Learned estimates of DFT results for known or invented materials (not simulated directly).

We ran ML-r2SCAN on AuCu3Y2 (Fmmm, no. 69) and found that its ħω_p is 4.8 eV. When AlNi12Ti2V (P-6m2, no. 187) is calculated with ML-r2SCAN, the ħω_p is 1.8 eV. When GeHfZr (P4/nmm, no. 129) is calculated with ML-r2SCAN+D4, from the Fermi surface, the mean intraband plasma frequency is 4.0 eV. When La6P2SnTe3 (C2/m, no. 12) is calculated with ML-r2SCAN+rVV10, the ħω_p is 2.9 eV. When CaPd4SiZn2 (R3, no. 146) is calculated with ML-r2SCAN, the ħω_p is 4.0 eV. When AlAs3Cu3HgLi (Cmmm, no. 65) is calculated with ML-r2SCAN, the ħω_p (r²SCAN) is 3.0 eV. When YSc12In3 (P4/mmm) is calculated with ML-r2SCAN, the ħω_p is 2.0 eV. When Ba4Pd2Sr8Ti (I-42m, no. 121) is calculated with ML-r2SCAN+rVV10, the ħω_p is 1.2 eV. When Nb3Se2Te4 (P4, no. 75) is calculated with ML-r2SCAN, the ħω_p is 1.6 eV. When BiRu2Sc (Fm-3m, no. 225) is calculated with ML-r2SCAN, the ħω_p is 1.4 eV. We ran ML-r2SCAN on AlPd4Sn3Sr2 (P-4m2, no. 115) and found that its ħω_p is 4.8 eV. When Ge9Sb12Sn3Y8 (P63/m, no. 176) is calculated with ML-r2SCAN, the ħω_p is 2.9 eV. When AlFe4Ga5InTa (R-3m, no. 166) is calculated with ML-r2SCAN, the ħω_p is 2.2 eV. When PtRh2Sc (P4/mmm, no. 123) is calculated with ML-r2SCAN, the ħω_p is 6.0 eV. When As3BiPd4Sr2 (P-4m2, no. 115) is calculated with ML-r2SCAN, the ħω_p is 4.0 eV. We ran ML-r2SCAN on AsMnMo (Pnma, no. 62) and found that its ħω_p is 2.4 eV. We ran ML-r2SCAN on Zr3Co6Cu4Ag2 (I4/mmm) and found that its ħω_p is 3.1 eV. When Bi4Ca5Ge (R3m, no. 160) is calculated with ML-r2SCAN, the ħω_p is 3.2 eV. We ran ML-r2SCAN on Hf2AlCu6Ru5 (P-6m2) and found that its ħω_p is 3.2 eV. We ran ML-r2SCAN on MgPdPt4 (P21/m) and found that its ħω_p is 3.9 eV. When Ca2TiPd7P3 (I-4m2) is calculated with ML-r2SCAN, the ħω_p is 2.7 eV. When La2Pd4Ru3Sn (P-4m2, no. 115) is calculated with ML-r2SCAN, the ħω_p is 2.8 eV. When Pd6Sc5Ti (Cmmm, no. 65) is calculated with ML-r2SCAN, the ħω_p is 5.0 eV. When Ni2PtTe2 (Ibam, no. 72) is calculated with ML-r2SCAN, the ħω_p is 3.3 eV. We ran ML-r2SCAN on AlPdZr (P-6m2, no. 187) and found that its ħω_p is 4.9 eV. When Be6Cr5Fe3MnTi3 (P4/mmm, no. 123) is calculated with ML-r2SCAN, the ħω_p is 2.8 eV. When HfPd5Al4 (Pmn21) is calculated with ML-r2SCAN, the ħω_p is 3.9 eV. We ran ML-r2SCAN on AlB13CuIr2Nb6 (I-4m2, no. 119) and found that its ħω_p is 3.2 eV. We ran ML-r2SCAN on In3IrMg2 (P63/mmc, no. 194) and found that its ħω_p is 4.7 eV. When GaGe3Ir3Rh (Pm, no. 6) is calculated with ML-r2SCAN, the ħω_p is 4.1 eV. We ran ML-r2SCAN+rVV10 on Ag3FIr (R3, no. 146) and found that its ħω_p is 3.3 eV. When TaNiSi4 (P2) is calculated with ML-r2SCAN, the ħω_p is 3.0 eV.